Surrogate-model predictions

crystal; theory; remark; result
trigonal HfSe2(0001) on cubic Mg2Si(110); ML-estimated r²SCAN+rVV10; -; interface separation energy 0.5 J/m²
cubic SrHg(100) on hexagonal NbN(10-11); ML-estimated r²SCAN+rVV10; -; interface separation energy 2.2 J/m²
cubic ZrB12(111) on cubic ZrMo2(111); ML-estimated r²SCAN+rVV10; -; interface separation energy 7.5 J/m²
hexagonal AuSn(10-11) on cubic NaF(100); ML-estimated r²SCAN+rVV10; this method failed a lab check: work of separation; interface separation energy 0.4 J/m²
cubic MnS(100) on monoclinic HfZrO4(001) [ferroelectric hafnia (100)]; ML-estimated r²SCAN+rVV10; -; interface separation energy 1.5 J/m²
TiO2(100) [P42/mnm] on tetragonal AgInSe2(101); ML-estimated r²SCAN+rVV10; -; interface separation energy 0.4 J/m²
orthorhombic NiSi(001) on tetragonal Hf3Te2(001); ML-estimated r²SCAN+rVV10; -; interface separation energy 0.7 J/m²
AgMg(110) on ZnTiO3(10−14) (ilmenite structure); ML-estimated r²SCAN+rVV10; this method failed a lab check: a work of adhesion's change between two substrates; work of interfacial separation per unit area 1.1 J/m²
cubic Ni(100) on orthorhombic TiB(001); ML-estimated r²SCAN+rVV10; -; interface separation energy 4.3 J/m²
hexagonal Mg(10-10) on tetragonal AgAlSe2(103); ML-estimated r²SCAN+rVV10; this method failed a lab check: work of separation; interface separation energy 1.2 J/m²
trigonal TiSe2(0001) on hexagonal CdS(10-10); ML-estimated r²SCAN+rVV10; this method failed a lab check: work of separation; interface separation energy 0.3 J/m²
orthorhombic FeAl6(001) on tetragonal ZrO2(101); ML-estimated r²SCAN+rVV10; this method failed a lab check: work of separation; interface separation energy 1.4 J/m²
Fm-3m Ni(111) on P63/mmc WSe2(0001); ML-estimated r²SCAN+rVV10; this method failed a lab check: work of separation; interface separation energy 1.2 J/m²
orthorhombic RuB2(100) on tetragonal Gd2BiO2(101); ML-estimated r²SCAN+rVV10; -; interface separation energy 1.9 J/m²
Ca(001) deposited on Ta-terminated Ta2B(001); ML-estimated r²SCAN+rVV10; this method has passed no lab check, and failed one on pairs that react; work of interfacial separation per unit area 2 J/m²
tetragonal PbF4(001) on cubic Na3OCl(110); ML-estimated r²SCAN+rVV10; -; interface separation energy 1.5 J/m²